A fitted model's guesses for known or invented materials (not calculations):

CaLu2O4 in Pnma, #62, Vac_Ca migration, ion charge: 2, path: the easiest
functional: ML-HSE06 on a learned potential's paths
diffusion barrier: 0.78 eV

Pb(PF6)F in P-1, F migration by the vacancy mechanism, charge: -1, path: the easiest
functional: ML-HSE06 on a learned potential's paths
diffusion barrier: 0.20 eV

Y4Co11Si5Ge2 in Pm-3m, Co migration by the vacancy mechanism, path: the easiest
functional: ML-r2SCAN on a learned potential's paths
diffusion barrier: 1.80 eV

AgBaDySe3 in Cmcm, #63, silver interstitial migration, ion charge: 1, path: the easiest
functional: ML-HSE06 on a learned potential's paths
diffusion barrier: 0.55 eV

Ba4TeSe3 in P1, Se migration by the interstitial mechanism, path: the easiest
functional: ML-HSE06 on a learned potential's paths
diffusion barrier: 0.39 eV

FeS6V3 in P6_322, #182, Va_S migration, path: the easiest
functional: ML-r2SCAN on a learned potential's paths
diffusion barrier: 1.56 eV

AlB2O6Sb in R-3, #148, Vac_Al migration, ion charge: 2, path: the easiest
functional: ML-r2SCAN on a learned potential's paths
diffusion barrier: 2.76 eV

GaNbO4 in C2/m, Ga migration by the vacancy mechanism, charge: 3, path: the easiest
functional: ML-r2SCAN on a learned potential's paths
diffusion barrier: 1.56 eV

HfLaO6Sb in P2/c, #13, hafnium interstitial migration, ion charge: 2, path: the easiest
functional: ML-r2SCAN on a learned potential's paths
diffusion barrier: 1.86 eV

Y2O3 (yttrium sesquioxide) in Pnma, #62, Vac_O migration, ion charge: -2, path: the easiest
functional: ML-r2SCAN+rVV10 on a learned potential's paths
diffusion barrier: 0.51 eV

La2O4Sr in Pnma, #62, strontium interstitial migration, ion charge: 2, path: the easiest
functional: ML-HSE06 on a learned potential's paths
diffusion barrier: 0.67 eV

AuGeSn5 in P6_3/mmc, #194, gold interstitial migration, path: the easiest
functional: ML-r2SCAN on a learned potential's paths
diffusion barrier: 0.41 eV